# Estimates from a network trained on simulations for materials that may not exist

Formula & Space group & Functional & Energy at which direct absorption first reaches 1 per micrometre [eV] \\
\hline
Ra2CaF6 & Immm & ML-r2SCAN shifted to the HSE06 gap & 8.5 \\
AlSi$_{4}$P & P3m1 & ML-r2SCAN+rVV10 shifted to the HSE06 gap & 2.5 \\
beryllium selenide (BeSe) & P4$_{2}$/mnm & ML-r2SCAN+rVV10 shifted to the HSE06 gap & 4.9 \\
SrYAuSe$_{2}$S & Cmcm & ML-r2SCAN+rVV10 shifted to the HSE06 gap & 2.2 \\
Y4Co4N7O7 & I-4 & ML-r2SCAN+U shifted to the HSE06 gap & 1.5 \\
GaGe$_{3}$C$_{3}$N & Pm & ML-r2SCAN shifted to the HSE06 gap & 3.1 \\
Bi$_{6}$CaO$_{8}$(SO$_{4}$)$_{2}$ & C2 & ML-r2SCAN shifted to the HSE06 gap + SOC & 4.0 \\
TaRhS$_{4}$ & Pmn2$_{1}$ & ML-r2SCAN+rVV10 shifted to the HSE06 gap & 1.1 \\
BaGeS$_{3}$ & P2$_{1}$/c & ML-r2SCAN+rVV10 shifted to the HSE06 gap & 3.5 \\
Ca5Sc6O14 & C2 & ML-r2SCAN shifted to the HSE06 gap & 5.6 \\
NaLa3O4Cl2 & Amm2 & ML-r2SCAN shifted to the HSE06 gap & 5.8 \\
Ca2GdFeO6 & P212121 & ML-r2SCAN+U shifted to the HSE06 gap & 2.4 \\
Ca3Ag6As4S12 & R3 & ML-r2SCAN+rVV10 shifted to the HSE06 gap & 2.7 \\
Na2NbSe3 & P-1 & ML-r2SCAN+rVV10 shifted to the HSE06 gap & 1.4 \\
B$_{18}$H$_{16}$ & P2$_{1}$/c & ML-r2SCAN+rVV10 shifted to the HSE06 gap & 6.1 \\
Ba3Ir2O6 & R-3 & ML-r2SCAN shifted to the HSE06 gap & 2.3 \\
Ge$_{18}$H$_{30}$O$_{24}$Zn$_{3}$ & C2 & ML-r2SCAN+rVV10 shifted to the HSE06 gap & 5.5 \\
GeSiAs$_{2}$ & R3m & ML-r2SCAN shifted to the HSE06 gap & 2.1 \\
MnHVO3 & P21/c & ML-r2SCAN+U+rVV10 shifted to the HSE06 gap & 2.9 \\
Y2InNbO7 & Imma & ML-r2SCAN shifted to the HSE06 gap & 4.6 \\
BiMgO(AsO$_{4}$) & P-1 & ML-r2SCAN shifted to the HSE06 gap & 5.0 \\
HoCr3P6Te2O24 & P1 & ML-r2SCAN+U shifted to the HSE06 gap & 2.6 \\
CH$_{4}$Ga$_{3}$O$_{7}$ & P-1 & ML-r2SCAN+U+rVV10 shifted to the HSE06 gap & 5.8 \\
C7H4S2ClF & P-4m2 & ML-r2SCAN+rVV10 shifted to the HSE06 gap & 3.6 \\
Ag3TaS4 & P-43m & ML-r2SCAN+rVV10 shifted to the HSE06 gap & 3.4 \\
Si$_{7}$H$_{7}$Br$_{2}$AlNO & P-1 & ML-r2SCAN+rVV10 shifted to the HSE06 gap & 2.8 \\
ReK4RbO6 & R3c, rhombohedral & ML-r2SCAN shifted to the HSE06 gap & 4.0 \\
Ba$_{2}$Sr$_{2}$Bi$_{2}$Se & I4/mmm & ML-r2SCAN shifted to the HSE06 gap + SOC & 0.7 \\
Ac$_{2}$CdCoO$_{6}$ & R-3 & ML-r2SCAN+U shifted to the HSE06 gap & 2.6 \\
potassium yttrium pyrophosphate (KYP$_{2}$O$_{7}$) & Cmcm & ML-r2SCAN shifted to the HSE06 gap & 7.9 \\
MgV2Cl6 & C2/m & ML-r2SCAN+U+rVV10 shifted to the HSE06 gap & 4.6 \\
HoAgSe$_{2}$ & P-1 & ML-r2SCAN+rVV10 shifted to the HSE06 gap & 2.4 \\